A fitted model's guesses for materials that may not exist:

1. Ag2V2O5F2 [C2/c]: ML-r2SCAN+rVV10 mean electron mass 3.9 m_e
2. HfSiO4(101)–Ti(0001) interface: ML-r2SCAN+rVV10 with HSE06 band edges electron barrier 2.50 eV
3. SnVO4 [Cmmm], (101) surface, from the bulk band edges: ML-HSE06 ionization energy 7.43 eV
4. CrPTeS3 [C2/m], at 300 K: ML-r2SCAN+rVV10 isotopically pure lattice thermal conductivity 5.4 W/(m K)
5. stack of two NbPdS4 monolayers: ML-r2SCAN+rVV10 (remark: this method failed a lab check) work of separation 0.360 J/m²
6. Al3Co6B4C2 [Cmmm]: ML-r2SCAN phonon-limited resistivity at 300 K 32.7 μΩ cm
7. monolayer α-In2Se3 (octahedral In down) on CoSi2(111): ML-r2SCAN+rVV10 with HSE06 band edges (remark: this method failed a lab check) electron barrier -0.38 eV
8. (P,Li)O_x-inserted amorphous SiO2/HfO2 (inserted cations: 75% P, 25% Li): ML-r2SCAN (remark: a learned potential made the glass; this method failed a lab check; the HfO2 is largely crystalline) threshold shift -0.706 V
9. WCrSi4 [P6_422]: ML-r2SCAN energy of formation -0.23 eV/atom
10. IrOs3 [P63/mmc], (0001) surface: ML-r2SCAN surface energy 3.02 J/m2
11. MgBe2N2(10-11) [P-3m1]/Ta3N5(001) [Cmcm]: ML-r2SCAN+rVV10 with HSE06 band edges valence offset (film less substrate) 0.16 eV
12. amorphous Zr0.8Si0.2O2 on SiGe: ML-r2SCAN with hybrid band edges (remark: a learned potential made the glass; this method failed a lab check) electron barrier 1.75 eV
13. Al2SiO5(101)–Be(0001) interface: ML-r2SCAN+rVV10 with HSE06 band edges electron barrier 2.96 eV
14. GaN(10−10)–La(001) interface: ML-r2SCAN+rVV10 with HSE06 band edges electron barrier 1.00 eV
15. Rh(I) alloy at 700 K: ML-r2SCAN free energy of segregation to grain boundaries -1.30 eV
16. La2Mn3Zn9CoCu6Si4 [P3]: ML-r2SCAN shear modulus 53 GPa